ML-r2SCAN predicts that Mg<sub>2</sub>Rh<sub>2</sub>P in P4/mbm has an enthalpy of formation of -0.64 eV atom⁻¹.

ML-r2SCAN+rVV10 predicts that the (010) facet of YPaS<sub>4</sub> in Pmc2<sub>1</sub> has an ionization potential of 6.36 eV.

ML-r2SCAN predicts that the (100) facet of Pu<sub>3</sub>Ni<sub>2</sub>Ge<sub>4</sub> in C2/m has an E<sub>surf</sub> of 1.27 J/m².

ML-HSE06 gives BaLa<sub>2</sub>TeO<sub>7</sub> in P2<sub>1</sub>/c a predicted bandgap of 4.82 eV.

ML-r2SCAN gives the interface between Mo<sub>3</sub>W and a-HfO<sub>2</sub> (remark: a learned potential made the glass; this method failed a lab check) an effective gate work function φ<sub>m</sub>,eff of 3.83 eV.

ML-r2SCAN predicts that LaAu<sub>2</sub>(SO<sub>4</sub>)<sub>4</sub> in C2/m has an electron effective mass m* of 8.5 mₑ.

ML-r2SCAN predicts that FeNi<sub>3</sub>Si<sub>2</sub> in Pmc2<sub>1</sub> has a predicted bandgap of 0.00 eV.

ML-HSE06 gives C9H14N2O2 in P21 a predicted bandgap of 5.32 eV.

ML-r2SCAN predicts that GaPtRh in I4mm has an enthalpy of formation of -0.49 eV atom⁻¹.

ML-r2SCAN+rVV10 gives C<sub>2</sub>H<sub>12</sub>F<sub>6</sub>N<sub>2</sub>O<sub>6</sub>As<sub>2</sub>U<sub>2</sub> in P-1 (remark: without LO-TO splitting) a highest optical phonon frequency at Γ of 3363 cm-1.

ML-r2SCAN+rVV10 gives Pd<sub>4</sub>Se(001) [P-42<sub>1</sub>c] deposited on MgTe<sub>2</sub>(100) [Pa-3] (remark: this method failed a lab check) a W<sub>sep</sub> of 2.08 J/m².

ML-r2SCAN gives the (100) facet of CaCo<sub>4</sub>Ge<sub>2</sub> in P4<sub>2</sub>/mnm an E<sub>vac</sub> − E<sub>F</sub> of 3.08 eV.